Surrogate-model predictions

Crystal  Symmetry  System  Theory  Result
cubic CaF2  -  B_Ca-N_F pair  ML-estimated HSE06  binding energy at E_F = mid-gap 2.62 eV
LiTaO3  R3c  Cd migration by the interstitial mechanism, rhombohedral, charge +2  estimated HSE06  diffusion barrier 1.3 eV